Values estimated by a neural network for real and hypothetical materials.

ML-r²SCAN+rVV10 with HSE06 band edges predicts that Ga(010) on WO3(−101) (monoclinic tungsten trioxide structure) has an n-type barrier height of -0.12 eV. ML-r²SCAN+rVV10 with HSE06 band edges gives Cd(0001) bonded to LaInO3(100) (orthorhombic perovskite type) an n-type barrier height of 1.29 eV. ML-r²SCAN+rVV10 with HSE06 band edges predicts that Pb(001) bonded to Si3N4(0001) (β-silicon nitride structure) has an n-type barrier height of 3.75 eV. ML-r²SCAN+rVV10 with HSE06 band edges predicts that Cu3Au(111) bonded to KTaO3(110) (cubic perovskite type) has an n-type barrier height of -0.29 eV. ML-r²SCAN+rVV10 with HSE06 band edges gives Pb(111) bonded to SiO2(100) (rutile structure) an n-type barrier height of 1.69 eV. ML-r²SCAN+rVV10 with HSE06 band edges predicts that Cr(110) on SiC(110) (zinc blende structure) has an n-type barrier height of 0.51 eV. ML-r²SCAN+rVV10 with HSE06 band edges gives Ir(001) bonded to AlF3(01−12) (rhombohedral trifluoride type) an n-type barrier height of 2.75 eV. ML-r²SCAN+rVV10 with HSE06 band edges gives Bi(0001) bonded to ZrO2(001) (tetragonal zirconia structure) an n-type barrier height of 1.27 eV. ML-r²SCAN+rVV10 with HSE06 band edges predicts that Pt(111) bonded to MgO(110) (rock salt type) has an n-type barrier height of 3.63 eV. ML-r²SCAN+rVV10 with HSE06 band edges predicts that Cu3Au(111) bonded to LaAlO3(11−20) (rhombohedral perovskite type) has an n-type barrier height of 1.72 eV. ML-r²SCAN+rVV10 with HSE06 band edges gives W(110) bonded to In2O3(01−12) (corundum structure) an n-type barrier height of -0.62 eV. ML-r²SCAN+rVV10 with HSE06 band edges predicts that K(110) bonded to SrHfO3(001) (orthorhombic perovskite type) has an n-type barrier height of 1.01 eV. ML-r²SCAN+rVV10 with HSE06 band edges gives W(110) bonded to Sc2O3(110) (bixbyite type) an n-type barrier height of 1.75 eV. ML-r²SCAN+rVV10 with HSE06 band edges gives Ni(111) bonded to KMgF3(110) (cubic perovskite type) an n-type barrier height of 3.48 eV. ML-r²SCAN+rVV10 with HSE06 band edges predicts that Cu(001) on Ti-ended CaTiO3(010) (orthorhombic perovskite structure) has an n-type barrier height of 0.37 eV. ML-r²SCAN+rVV10 with HSE06 band edges predicts that Ti(0001) bonded to TiO2(110) (brookite structure) has an n-type barrier height of 0.24 eV. ML-r²SCAN+rVV10 with HSE06 band edges predicts that Cu3Au(111) bonded to CaF2(110) (fluorite type) has an n-type barrier height of 4.62 eV. ML-r²SCAN+rVV10 with HSE06 band edges gives RuAl(110) on ZnTiO3(10−14) (ilmenite structure) an n-type barrier height of 1.38 eV. ML-r²SCAN+rVV10 with HSE06 band edges predicts that Os(0001) bonded to HfSiO4(100) (zircon type) has an n-type barrier height of 3.02 eV. ML-r²SCAN+rVV10 with HSE06 band edges gives La(111) bonded to Hf-terminated SrHfO3(010) (orthorhombic perovskite type) an n-type barrier height of 1.09 eV. ML-r²SCAN+rVV10 with HSE06 band edges predicts that CuPd(110) bonded to LaOBr(001) (matlockite type) has an n-type barrier height of 1.63 eV. ML-r²SCAN+rVV10 with HSE06 band edges predicts that Mo(110) bonded to Ca-terminated CaSnO3(010) (orthorhombic perovskite type) has an n-type barrier height of 0.07 eV. ML-r²SCAN+rVV10 with HSE06 band edges predicts that Cd(0001) bonded to BaSO4(001) (baryte type) has an n-type barrier height of 3.79 eV. ML-r²SCAN+rVV10 with HSE06 band edges predicts that Pd(111) bonded to MgF2(101) (rutile type) has an n-type barrier height of 3.94 eV.